Values estimated by a neural network for known or invented materials (not simulated directly)

Compound	Symmetry	Case	Theory	Remark	Result
ZnS	#216	Li-on-Zn substitution	ML-r²SCAN with HSE06 band edges	further charges may be stable	(0/-) charge transition level above the VBM 0.25 eV
glassy boron sodium silicon lithium oxide (Na/(B+Na+Si+Li) = 0.16, Si/(B+Na+Si+Li) = 0.13, Li/(B+Na+Si+Li) = 0.1)	-	-	ML-r²SCAN+rVV10	a learned potential made the glass	tensile modulus 40.0 GPa
K2Ag2US4	#12	-	ML-r²SCAN	-	m_e* 7.4 m_e
Cs4TeSe	#123	-	ML-r²SCAN+rVV10	-	hole mass 3.4 m_e
Pd(111) on CoSi2(111) (fluorite structure)	-	-	ML-r²SCAN+rVV10	this method failed a lab check	work of separation W_sep 4.19 J/m^2
GeB3P2S2	P-4m2	(001) surface	ML-r²SCAN	-	IP 5.16 eV
Hf2Zr4N3	Ima2	(100) surface	ML-r²SCAN+D4	-	surface energy σ 2.04 J/m^2
Y4In9Ga3Ge12	#166	(0001)-oriented surface	ML-r²SCAN	-	surface energy σ 0.57 J/m^2
Li3Cd4Bi3Sb2S14	#2	(010)-oriented surface	ML-r²SCAN	-	surface energy σ 0.34 J/m^2
Mn3AsS	#11	-	ML-r²SCAN	-	plasma frequency 1.38 eV
glassy silicon tantalum lanthanum oxide (Si0.81Ta0.13La0.06O2.035)	-	-	ML-r²SCAN	a learned potential made the glass	energy of formation per atom -2.97 eV/atom
glassy niobium zirconium hafnium oxide (Zr/(Nb+Zr+Hf) = 0.36, Hf/(Nb+Zr+Hf) = 0.25)	-	-	ML-r²SCAN with HSE06's shift	a learned potential made the glass; this method failed a lab check	predicted Tauc-plot optical bandgap 4.35 eV
Co4Ga3Ge	#146	-	ML-vdW-DF-cx	-	formation enthalpy -0.26 eV/atom
TbCu2MgB	#99	-	ML-r²SCAN	-	electrical resistivity at 300 K 16.5 μΩ-cm
LaMg3P3	P63/mmc	-	ML-r²SCANh	-	static dielectric constant 16.9
Ta4Be16V3Rh	P63mc	(11-20) surface	ML-r²SCAN	-	WF 4.57 eV
a-Fe-Hf-B (26 at.% Hf and 15 at.% B, balance Fe)	-	-	ML-r²SCAN	a learned potential made the glass; the modulus is about 15% above a fully relaxed glass's	tensile modulus 135 GPa
CoSi3 on amorphous HfO2 with 4.5 O/nm² between them	-	-	ML-r²SCAN	a learned potential made the glass	work of adhesion W_ad for rigid separation 3.18 J/m^2
CsHgSb	#194	(11-24)-oriented surface	ML-r²SCAN+rVV10	-	IP 3.55 eV
junction between In0.6875Ga0.3125As and InP0.8125Sb0.1875 grown on InP(110)	-	-	ML-HSE06+SOC	this method failed a lab check	E_v(In0.6875Ga0.3125As) - E_v(InP0.8125Sb0.1875) 0.02 eV
HfSnN2	R-3m	-	ML-HSE	-	predicted E_g 0.14 eV
CaPdZn11	#12	-	ML-r²SCAN	-	K_0 89 GPa
Sr3Y2O6	I4/mmm	-	ML-r²SCAN	-	G-modulus 37.5 GPa
TlBaVO4	#62	-	ML-HSE	-	static dielectric constant 20.1